None of the values below was calculated or measured; each is a machine-learned estimate of what the named method would yield. Some random noise has been added.

The ML-hybrid DFT (HSE06) E<sub>bind</sub> (neutral defects, positive = bound) for a defect pair of Cr in an interstitial position and a Bi dopant on a Hf site in o-hafnium(IV) oxide (Pca2<sub>1</sub>) is 1.86 eV.
In the case of the Cl–Cr complex (Cl_O–Crᵢ) in rutile (TiO₂), the pair binding energy for neutral pair from neutral constituents (positive = bound) from ML-hybrid DFT (HSE06) is -0.5 eV.
For the gold interstitial next to a ruthenium substitutional on indium in In1 P1, the binding energy (positive if they attract) (between neutral defects) expected from ML-hybrid DFT (HSE06) is 0.9 eV.
With the ML-hybrid DFT (HSE06) functional, the binding energy (positive if they attract) (between neutral defects) for interstitial Ta next to interstitial Zr in cubic Y2O3 (Ia-3) works out to 0.54 eV.
[ML-hybrid DFT (HSE06)] The binding energy (positive if they attract) (between neutral defects) for a vacancy of O next to H on O's site in ZrSiO4 (I41/amd) is about 1.6 eV.
Note on a vacancy of Y next to interstitial Co in cubic Y2O3 (Ia-3): E_b (isolated defects minus complex) for neutral pair from neutral constituents with ML-hybrid DFT (HSE06) is 8.7 eV.
Based on ML-hybrid DFT (HSE06), the complex binding energy (energy cost of separating the pair) for neutral defects for the Sn_Ga–V_Ga center in zincblende gallium(III) phosphide (#216) is estimated at 2.4 eV.
For a system consisting of a nearest-neighbor As_B–Liᵢ pair in hexagonal BN, the ML-hybrid DFT (HSE06) Eb for neutral pair from neutral constituents (isolated defects minus complex) is about 2.5 eV.
The entry for the complex formed by the manganese interstitial and the titanium interstitial in zircon-type ZrSiO₄ records the ML-hybrid DFT (HSE06) binding energy (positive if they attract) (between neutral defects) as about 0.3 eV.
